Rough figures, taken from calculations and perturbed at random

When Cl on the S sublattice with the F-on-S substitution as its nearest neighbour in 2H-MoS2 is calculated with approximate HSE06, the complex binding energy, Cl_S(+1) + F_S(0) → Cl_S–F_S(+1) is -0.09 eV.

When the 1NN complex of an extra H atom between lattice sites with the Sr_Hf substitutional defect in ferroelectric orthorhombic HfO2 is calculated with approximate HSE06, the (-1/-3) level measured from the valence band maximum is 4.92 eV.

When the nearest-neighbour configuration of a vacancy on the Ga sublattice and the N-on-O substitution in β-Ga2O3 is calculated with approximate HSE06 (remark: N_O–v_Ga can rearrange into a lower defect; v_Ga(+1) can rearrange into a lower defect; the host may rearrange around v_Ga(+1); v_Ga can rearrange into a lower defect), the binding energy (positive if they attract) (N_O(+3) + v_Ga(+1) → N_O–v_Ga(+4)) is 6.63 eV.

We ran approximate HSE06 on a nearest-neighbor pair of Ge in place of one Si atom and C replacing an O atom in α-quartz SiO2 (remark: C_O–Ge_Si can rearrange into a lower defect) and found that its -1/-2 level, VBM-referenced is 5.2 eV.

We ran approximate HSE06 on a Mn atom occupying a Ga site paired with a V_Ga vacancy in wurtzite GaN (space group P63mc) and found that its charge-conserving binding energy for Mn_Ga(-1) + v_Ga(-2) → Mn_Ga–v_Ga(-3) is 0.7 eV.

We ran approximate HSE06 on the 1NN complex of O at an interstitial site with substitutional Ge on the Al site in sapphire (Al2O3) and found that its neutral complex dissociation energy is 1.77 eV.

When C on O's site next to Mg on Zr's site in baddeleyite (ZrO2) is calculated with approximate HSE06 (remark: the host may rearrange around C_O–Mg_Zr(+6); C_O–Mg_Zr(+6) may not be converged; C_O(+6) may not be converged), the binding energy (positive if they attract) (C_O(+6) + Mg_Zr(0) → C_O–Mg_Zr(+6)) is 1.54 eV.

We ran approximate HSE06 on the Ge_Si-V_Si complex in 4H-SiC (remark: Ge_Si–v_Si can rearrange into a lower defect; v_Si can rearrange into a lower defect) and found that its charge-conserving binding energy for Ge_Si(0) + v_Si(-3) → Ge_Si–v_Si(-3) is -0.06 eV.